compound  symmetry  theory  remark  result
a-As20B11Te69  -  ML-r²SCAN+rVV10  a learned potential made the glass  formation energy per atom 0.1 eV/atom
P3_121 GeO2 (10-11)/Pm-3m SrMg (100) interface  -  ML-r²SCAN+rVV10  this method failed a lab check  interface separation energy 3.4 J/m2
AgCs3O8Se2  P-1, #2  ML-DFT-r2SCAN  -  me* 0.6 m₀
a-Ti0.6Al0.4O1.54N0.17/4H-SiC interface  -  ML-r²SCAN with hybrid band edges  a learned potential made the glass; this method failed a lab check  Ec(Ti0.6Al0.4O1.54N0.17) - Ec(4H-SiC) -0.3 eV